# Neural-network predictions for materials that may not exist (not simulated directly)

1. Rh3BiSbSe2 (C2/m), (001) surface plane: ML-r2SCAN meta-GGA ΔE_ads(CH3) at the r²SCAN level 0.83 eV